Surrogate-model predictions

* F-43m LiAlSi(110) on Fd-3m Ge(100): surrogate r2SCAN+rVV10 ideal work of separation (W_sep) 1.67 J/m²